According to ML-DFT-r2SCAN, tetragonal CuIr3Y2As4 [P-4m2] has a universal anisotropic index of 0.60.
At the ML-DFT-r2SCAN level, monoclinic BiAlAu2 [C2/m] shows a Pugh's ratio B/G of 3.67.